Gd2MoO4(SO3)2 (P-1) / ML-r2SCAN / conduction-band effective mass 13.9 m_e
RbScGeSe$_3$ (P2$_1$/m) / ML-r2SCAN+rVV10 / conduction-band effective mass 0.47 m_e
Cs$_3$TlCe$_2$O$_6$ (C2/m) / ML-r2SCAN+rVV10 / conduction-band effective mass 21.7 m_e
SnSi$_{31}$O$_{64}$ (C2) / ML-r2SCAN / conduction-band effective mass 0.78 m_e
H$_8$N$_5$O (Cc) / ML-r2SCAN+rVV10 / conduction-band effective mass 7.6 m_e
VSbO$_3$ (Pnma) / ML-r2SCAN+rVV10 / conduction-band effective mass 2.29 m_e
MnZnIn$_2$Ga$_2$Te$_2$S$_6$ (P$\bar{1}$) / ML-r2SCAN+rVV10 / conduction-band effective mass 0.39 m_e
Sr$_{10}$Mg$_5$WMo$_4$O$_{30}$ (P$\bar{1}$) / ML-r2SCAN / conduction-band effective mass 1.91 m_e
ZnCu$_2$Br$_6$ (P$\bar{3}$1m) / ML-r2SCAN+U+rVV10 / conduction-band effective mass 3.3 m_e
Na2Mg5Si4O14 (P-1) / ML-r2SCAN+U / conduction-band effective mass 0.45 m_e
NiZn$_2$F$_6$ (P4$_2$/mnm) / ML-r2SCAN / conduction-band effective mass 0.51 m_e
BaCaV$_2$Co$_2$O$_{10}$ (C2/m) / ML-r2SCAN+U / conduction-band effective mass 9.1 m_e
Li$_6$VI$_8$ (Fm$\bar{3}$m) / ML-r2SCAN+U / conduction-band effective mass 2.14 m_e
Ca$_4$Sm$_2$Zr$_2$Se$_2$O$_9$ (P$\bar{1}$) / ML-r2SCAN / conduction-band effective mass 0.87 m_e
Fe$_2$O(NO$_4$) (C2/c) / ML-r2SCAN+U / conduction-band effective mass 3.3 m_e
Y$_2$HfS$_5$ (Cmcm) / ML-r2SCAN / conduction-band effective mass 0.95 m_e